Estimated by a model fitted to DFT

* P42/mnm MoO2(001) on Pnma Ca2Sn(100): ML-r2SCAN+rVV10 (remark: this method failed a lab check: work of separation) work of separation 1.77 J/m²
* LaMg(110) [Pm-3m]/AlB2(10-12) [P6/mmm]: ML-r2SCAN+rVV10 work of separation 2.98 J/m²
* Pm-3m PrCd(100) on P63/mmc Ti(10-10): ML-r2SCAN+rVV10 work of separation 2.67 J/m²
* CuGaS2(101) [I-42d]/SrN6(113) [Fddd]: ML-r2SCAN+rVV10 work of separation 0.68 J/m²
* Ag3Sn(100) [Pmmn]/Pd7Se4(110) [P21212]: ML-r2SCAN+rVV10 work of separation 2.03 J/m²
* Cmcm ScGe(010) on P4/mmm FePt(101): ML-r2SCAN+rVV10 work of separation 2.68 J/m²
* interface between CuAu(101) and MoB(110): ML-r2SCAN+rVV10 (remark: this method has passed no lab check, and failed one on pairs that react) work of separation 2.81 J/m²
* LiGa(100) [Fd-3m]/Cu2O(111) [Pn-3m]: ML-r2SCAN+rVV10 (remark: this method failed a lab check: work of separation) work of separation 1.78 J/m²
* Pm-3m YMg(100) on P21/c LaTaO4(100): ML-r2SCAN+rVV10 (remark: this method failed a lab check: work of separation) work of separation 1.82 J/m²
* Ag(001) on YF3(010) (β-YF3 structure): ML-r2SCAN+rVV10 (remark: this method failed a lab check: a work of adhesion's change between two substrates) work of separation 0.4 J/m²
* Ni3S2(10-11) [R32]/ZrSi2(010) [Cmcm]: ML-r2SCAN+rVV10 work of separation 2.86 J/m²
* ZrB2(11-20) [P6/mmm]/NbB(111) [Cmcm]: ML-r2SCAN+rVV10 work of separation 4.81 J/m²
* Pd(110) [Fm-3m]/Si(110) [Fd-3m]: ML-r2SCAN+rVV10 (remark: this method failed a lab check: work of separation) work of separation 4.8 J/m²
* Im-3m Cs(100) on Pnnm CuSe2(010): ML-r2SCAN+rVV10 work of separation 1.12 J/m²
* R-3 Mo3Te4(01-12) on I-42d CdGeAs2(110): ML-r2SCAN+rVV10 (remark: this method failed a lab check: work of separation) work of separation 0.6 J/m²
* interface between Sn(100) and PdCoO2(01−11): ML-r2SCAN+rVV10 (remark: this method has passed no lab check, and failed one on pairs that react) work of separation 1.99 J/m²
* I4/mmm Ca4As2O(001) on F-43m CdSe(110): ML-r2SCAN+rVV10 work of separation 0.55 J/m²
* Pb(100) [Fm-3m]/YB12(110) [Fm-3m]: ML-r2SCAN+rVV10 work of separation 1.47 J/m²
* TbZn(110) [Pm-3m]/Ti3AlC(100) [Pm-3m]: ML-r2SCAN+rVV10 work of separation 2.75 J/m²
* Co2B(101) [I4/mcm]/K2PdCl4(111) [P4/mmm]: ML-r2SCAN+rVV10 (remark: this method failed a lab check: work of separation) work of separation 1.22 J/m²
* Fd-3m YNi2(111) on P6/mmm TiB2(10-11): ML-r2SCAN+rVV10 work of separation 3.46 J/m²
* V2AlC(0001) [P63/mmc]/ScAlN2(100) [Pmc21] [wurtzite (11-20)]: ML-r2SCAN+rVV10 (remark: this method failed a lab check: work of separation) work of separation 3.87 J/m²
* Sb(0001) [R-3m]/CoAl2O4(111) [Fd-3m]: ML-r2SCAN+rVV10 (remark: this method failed a lab check: work of separation) work of separation 0.66 J/m²
* interface between Ba(110) and corundum-type In2O3(11−20): ML-r2SCAN+rVV10 (remark: this method failed a lab check: a work of adhesion's change between two substrates) work of separation 2.31 J/m²
* NiMnSb(110) [F-43m]/Ti8C5(01-15) [R-3m]: ML-r2SCAN+rVV10 work of separation 2.59 J/m²
* P4/mbm YB4(100) on P6/mmm ScB2(0001): ML-r2SCAN+rVV10 work of separation 3.32 J/m²
* Pnma Ca3SiO(110) on P63/mmc InGaO3(0001): ML-r2SCAN+rVV10 work of separation 2.34 J/m²
* FePt(100) [P4/mmm]/V3S(110) [I-42m]: ML-r2SCAN+rVV10 work of separation 4.03 J/m²
* ZrN(100) [Fm-3m]/PtIn2(111) [Fm-3m]: ML-r2SCAN+rVV10 work of separation 1.43 J/m²
* Ag(111) [Fm-3m]/Fe3C(010) [Pnma]: ML-r2SCAN+rVV10 work of separation 2.84 J/m²
* CuAl2(211) [I4/mcm]/Sc2C(01-11) [P-3m1]: ML-r2SCAN+rVV10 work of separation 2.57 J/m²
* La2Si2O7(001) [P21/c]/NbBO4(110) [I41/amd]: ML-r2SCAN+rVV10 work of separation 1.33 J/m²